# Approximate values from a learned model for materials that may not exist (not simulated directly)

Task: estimate the ML-r2SCAN with spin–orbit coupling result for C14H12ClMgN2O4 [C2/c].
Answer: r2SCAN gap with the coupling 3.02 eV

Q: What does ML-r2SCAN with spin–orbit coupling give for MnS2Zn [#160]?
A: The r2SCAN gap with the coupling is 2.24 eV.